{"formula": "bcc W(100) on top of LiF(100)", "xc": "ML-r2SCAN+rVV10", "remark": "this method failed a lab check", "ideal work of separation [J/m²]": 0.64}